In place of calculations or measurements, all entries below give a machine-learned model's estimate of what the named method would yield. Some random noise has been added.

If ML-r²SCAN is used for an extra Mn atom between lattice sites at the buried interface of titanium disilicide-covered germanium (001) (remark: an idealized interface), the resulting solute segregation energy (energy with the dopant at its preferred interface site less that with it in the semiconductor) is about -3.0 eV.
As for a vacant O site adjacent to O-site Te in theta-alumina, the E_bind (positive = bound) for neutral defects with ML-HSE06 comes out at 0.53 eV.
ML-HSE06 predicts the binding energy (positive if they attract) (between neutral defects) for the (Na_i + Li_Zn) complex in zinc-blende ZnSe (F-43m, #216) to be about 2.8 eV.
For a vacancy whose nearest neighbours include two Bi and one Al in diamond cubic Si (Fd$\bar{3}$m), the full dissociation energy (cost of separating the cluster into a vacancy and individual dopants, all neutral) expected from ML-HSE06 is about 5.18 eV.
If ML-r²SCAN is used for the titanium nitride (001)/yttrium oxide (110) (bixbyite type) stack with 12.6 atoms/nm² of Mg between the layers (remark: not checked against measurements), the resulting relaxed work of separation is about 1.0 J m⁻².
Density functional theory with ML-HSE06 puts the interstitial binding energy (relative to the existing neutral cluster and a distant neutral interstitial, positive if bound) for a single S interstitial added to the AsV complex in diamond cubic Si (Fd-3m) at 4.6 eV.
The value we adopt for the ML-HSE06 binding energy (energy released on pairing) for neutral defects of the v_O-Pt_Si complex in alpha-quartz O2Si is about 4.83 eV.
If you need the segregation energy (final minus initial energy as the dopant leaves the semiconductor interior for the best interface site) for the thallium (hcp)/silicon (001) interface with As at a site normally held by Si (remark: an idealized interface), ML-r²SCAN gives -0.7 eV.
Applied to the iron–chromium complex (Feᵢ–Crᵢ) in wurtzite gallium nitride (P6₃mc), ML-HSE06 gives the binding energy (neutral pair from neutral constituents, > 0 is attractive) as about 1.6 eV.
For Ni$_\text{C}$-Ru$_\text{C}$ in diamond (C), we find the ML-HSE06 binding energy (positive if they attract) (between neutral defects) to be 0.3 eV.
Estimated binding energy (positive if they attract) (between neutral defects) for Cu on Si's site next to interstitial H in diamond cubic Si (Fd-3m) (ML-HSE06): 1.8 eV.
For the Ni-on-Te substitution next to the Te vacancy in molybdenum ditelluride monolayer, the association energy (energy released on pairing, with all species neutral) at the ML-HSE06 level of theory is 0.3 eV.
Applied to the P2Zn2V cluster in diamond-cubic Ge (Fd3̄m) (remark: all defects neutral), ML-HSE06 gives the total vacancy-dopant binding energy as about 4.67 eV.
Density functional theory with ML-HSE06 puts the binding energy (neutral defects, energy released on pairing) for the boron–bismuth complex (B_Ge–Bi_Si) in zincblende SiGe (ordered arrangement of the alloy atoms) at 1.56 eV.
